These calculated values have been blurred a little, so none is exact

approximate HSE06 hybrid DFT predicts that the H-H pair (H_i–H_i) in baddeleyite-type HfO2 has a complex binding energy (Fermi energy at the conduction band edge, positive means attraction) of 0.31 eV.
approximate HSE06 hybrid DFT predicts that the P-vacancy pair (P_Si–Va_O) in alpha-quartz SiO2 (remark: P_Si–v_O(+3) may not be converged) has a complex binding energy (P_Si^{+1} + Va_O^{+2} -> (P_Si–Va_O)^{+3}, positive means attraction) of -1.98 eV.
approximate HSE06 hybrid DFT predicts that the Si-Sr pair (Si_La–Sr_La) in hexagonal La2O3 (space group P-3m1) has a complex binding energy (Fermi energy at mid-gap, positive means attraction) of 0.2 eV.
approximate HSE06 hybrid DFT predicts that the Ge-Si pair (Ge_Si–Si_C) in 4H-SiC (space group P6_3mc) (remark: Ge_Si–Si_C(0) can rearrange into a lower defect) has a complex binding energy (Fermi energy at the conduction band edge, positive means attraction) of 0.41 eV.
approximate HSE06 hybrid DFT predicts that the P-vacancy pair (P_Ge–Va_Ge) in zinc blende Si0.5Ge0.5 (space group F-43m) (an ordered alloy) (remark: P_Ge–v_Ge(-1) can rearrange into a lower defect; the host may rearrange around P_Ge–v_Ge(-1); P_Ge–v_Ge can rearrange into a lower defect; v_Ge(-2) can rearrange into a lower defect) has a complex binding energy (P_Ge^{+1} + Va_Ge^{-2} -> (P_Ge–Va_Ge)^{-1}, positive means attraction) of 0.95 eV.
approximate HSE06 hybrid DFT gives Si on N's site next to interstitial O in β-Si3N4 (space group P63/m) (remark: Si_N–O_i(+3) can rearrange into a lower defect; the host may rearrange around Si_N–O_i(+3); Si_N–O_i can rearrange into a lower defect) a complex binding energy (Si_N^{+2} + O_i^{+1} -> (Si_N–O_i)^{+3}, positive means attraction) of 4.99 eV.
approximate HSE06 hybrid DFT gives Se on P's site next to a vacancy of P in zinc-blende InP (space group F-43m) a complex binding energy (Se_P^{+1} + Va_P^{+1} -> (Se_P–Va_P)^{+2}, positive means attraction) of -0.43 eV.
approximate HSE06 hybrid DFT gives the N-vacancy pair (N_O–Va_Ga) in monoclinic indium gallium zinc oxide InGaZnO4 (space group P2/m) (an ordered alloy) (remark: the host may rearrange around N_O–v_Ga(+1); the host may rearrange around v_Ga(0); v_Ga can rearrange into a lower defect) a complex binding energy (N_O^{+1} + Va_Ga^{0} -> (N_O–Va_Ga)^{+1}, positive means attraction) of 5.36 eV.
approximate HSE06 hybrid DFT predicts that Ag on Zn's site next to interstitial H in wurtzite ZnO (space group P63mc) has a complex binding energy (neutral defects, positive means attraction) of 2.5 eV.
approximate HSE06 hybrid DFT gives the Na-F pair (Na_Ca–F_i) in alpha-CaF2 (remark: the host may rearrange around F_i(+1)) a complex binding energy (Na_Ca^{0} + F_i^{+1} -> (Na_Ca–F_i)^{+1}, positive means attraction) of 0.54 eV.
approximate HSE06 hybrid DFT predicts that the F-Ga pair (F_O–Ga_Sn) in α-SnO has a complex binding energy (F_O^{+1} + Ga_Sn^{+1} -> (F_O–Ga_Sn)^{+2}, positive means attraction) of 0.37 eV.
approximate HSE06 hybrid DFT gives F on O's site next to La on Hf's site in HfZrO4 (space group Pc) (an ordered alloy) a complex binding energy (F_O^{+1} + La_Hf^{-1} -> (F_O–La_Hf)^{0}, positive means attraction) of 0.47 eV.
approximate HSE06 hybrid DFT gives Si on B's site next to a vacancy of B in BN (space group F-43m) a complex binding energy (Fermi energy at the valence band edge, positive means attraction) of -0.02 eV.
approximate HSE06 hybrid DFT gives the Ca-In pair (Ca_Ga–In_Ga) in beta-Ga2O3 a complex binding energy (Ca_Ga^{0} + In_Ga^{0} -> (Ca_Ga–In_Ga)^{0}, positive means attraction) of -0.03 eV.
approximate HSE06 hybrid DFT predicts that Sn on In's site next to interstitial H in bixbyite In2O3 (space group Ia-3) has a complex binding energy (Sn_In^{+1} + H_i^{+1} -> (Sn_In–H_i)^{+2}, positive means attraction) of -0.31 eV.
approximate HSE06 hybrid DFT gives N on O's site next to N on O's site in cubic Y2O3 (space group Ia-3) a complex binding energy (Fermi energy at mid-gap, positive means attraction) of 1.11 eV.
approximate HSE06 hybrid DFT predicts that P on Si's site next to P on Si's site in HfSiO4 (space group I41/amd) (remark: some electrons of P_Si–P_Si(-6) may be the host's own; P_Si–P_Si(-6) may not be converged; the host may rearrange around P_Si–P_Si(-6); some electrons of P_Si(-5) may be the host's own; P_Si(-5) may not be converged) has a complex binding energy (Fermi energy at the conduction band edge, positive means attraction) of -1.89 eV.
approximate HSE06 hybrid DFT predicts that N on O's site next to N on O's site in theta-Al2O3 (space group C2/m) has a complex binding energy (N_O^{-1} + N_O^{-1} -> (N_O–N_O)^{-2}, positive means attraction) of -0.39 eV.
approximate HSE06 hybrid DFT gives the B-F pair (B_Si–F_i) in diamond cubic Si (space group Fd-3m) a complex binding energy (neutral defects, positive means attraction) of 1.98 eV.
approximate HSE06 hybrid DFT gives Mg on Zr's site next to Ti on Zr's site in monoclinic ZrO2 (space group P21/c) a complex binding energy (neutral defects, positive means attraction) of 0 eV.
approximate HSE06 hybrid DFT predicts that the Zn-vacancy pair (Zn_Ga–Va_Ga) in zinc blende GaAs (space group F-43m) (remark: Zn_Ga–v_Ga(0) can rearrange into a lower defect; the host may rearrange around Zn_Ga–v_Ga(0); Zn_Ga–v_Ga can rearrange into a lower defect; v_Ga can rearrange into a lower defect) has a complex binding energy (Zn_Ga^{-1} + Va_Ga^{0} + h⁺ -> (Zn_Ga–Va_Ga)^{0}, positive means attraction) of 0.74 eV.
approximate HSE06 hybrid DFT predicts that O on N's site next to O on N's site in wurtzite GaN (space group P63mc) has a complex binding energy (neutral defects, positive means attraction) of -0.15 eV.
approximate HSE06 hybrid DFT gives Al on Sn's site next to Zn on Sn's site in rutile SnO2 (space group P42/mnm) (remark: the host may rearrange around Al_Sn–Zn_Sn(-1)) a complex binding energy (Al_Sn^{-1} + Zn_Sn^{0} -> (Al_Sn–Zn_Sn)^{-1}, positive means attraction) of 0.85 eV.
approximate HSE06 hybrid DFT gives the Sc-vacancy pair (Sc_Al–Va_N) in w-AlN a complex binding energy (Sc_Al^{0} + Va_N^{0} -> (Sc_Al–Va_N)^{0}, positive means attraction) of 0.94 eV.
approximate HSE06 hybrid DFT gives the N-vacancy pair (N_Se–Va_Se) in 2H-WSe2 a complex binding energy (N_Se^{0} + Va_Se^{0} + h⁺ -> (N_Se–Va_Se)^{+1}, positive means attraction) of 1.29 eV.
approximate HSE06 hybrid DFT predicts that the vacancy-H pair (Va_O–H_i) in rhombohedral perovskite AlLaO3 (remark: the atom fills the vacancy) has a complex binding energy (Va_O^{0} + H_i^{+1} -> (Va_O–H_i)^{+1}, positive means attraction) of 3.54 eV.